Compound; Symmetry; Functional; Result
CrGa₆Ru; Amm2; ML-r2SCAN meta-GGA; volume-specific absorption cross-section σ_abs/V of a small sphere in H₂O (700–1350 nm) 3.27 μm²/μm³
PdCoZn; Cmmm; ML-r2SCAN meta-GGA; root-mean-square Fermi velocity 5.96 ×10⁵ m/s
Ba5Ac4La6H40; Immm; ML-r2SCAN meta-GGA; conduction-band density-of-states effective mass 2.61 m_0
WSe₂ (0001) (P6₃/mmc) on a KrF₂ (101) (I4/mmm) substrate; -; ML-r2SCAN+rVV10; shortest distance across the interface 3.00 angstrom
CuInRhSr; R3m; ML-r2SCAN meta-GGA; hyperbolic bandwidth 0.000 eV
As₂Fe₂O₈Sr; P1̄; ML-r2SCAN+U; separation of the two highest valence bands in the VBM spin channel 0.188 eV
BaZnRhO4; Imma; ML-r2SCAN meta-GGA; vibrational free energy at 200 K 43.8 meV atom⁻¹
Na₂Rb₅Ti₄; R3̄m; ML-r2SCAN meta-GGA; reflectance trough wavelength 510 nm
AlH₆Y; R3̄m; ML-r2SCAN meta-GGA; electron mass parallel to the c-axis 0.65 m_0
B₇MnSc₃; Cmcm; ML-r2SCAN meta-GGA; slope of ln(magnetic moment) vs. ln(volume) 3.24
H₆K₂O₆Sn; R3̄; ML-r2SCAN meta-GGA; cohesive energy (E_coh) 3.85 eV/atom
NiO₉Sn₂Sr₂Ti; P1̄; ML-r2SCAN+U; stiffness coefficient c11 231 GPa
Zr2TiVN4; R-3m; ML-r2SCAN meta-GGA; saturation magnetic polarisation J_s 0.001 T
BaLa2Ta12Pd3Ru9; C2/c; ML-r2SCAN meta-GGA; resistivity–mean free path product (ρλ) 27.2 ×10⁻¹⁶ Ω m²
BaLa₂O₄; I4̄2d; ML-r2SCAN+rVV10; c_v at 298 K 0.321 J/g·K
N₄ScTi₄; C2/c; ML-r2SCAN meta-GGA; universal anisotropic index 0.085
AgAuIrSc; P4mm; ML-r2SCAN meta-GGA; ε_2 at 0.75 eV excluding the intraband (Drude) term 50.5
As₆CoO₂₄Pb₂V₃; R3; ML-r2SCAN+U shifted to the HSE06 gap; real part of the refractive index for E ∥ c at 589 nm 2.13
Ni7PdPt49Au7; P21/c; ML-r2SCAN meta-GGA; DOS at E_F 0.99 per eV per atom
Al₂CoFe₂RhZr₂; P4̄m2; ML-r2SCAN meta-GGA; DOS at E_F 0.070 per eV per atom
C₂₀H₂₀Cl₂KN₄O₄; P1̄; ML-r2SCAN+rVV10 shifted to the HSE06 gap; RI (long-wavelength limit) 1.87
CaIF; P4/nmm; ML-r2SCAN shifted to the HSE06 gap+SOC; RI (long-wavelength limit) 1.91
As₂Be₄MnPt₄Si; I4mm; ML-DFT (PBEsol); tensile modulus 170 GPa
Ba₂Cl₁₂SrZn₃; R3̄m; ML-r2SCAN shifted to the HSE06 gap; Abbe number 43.4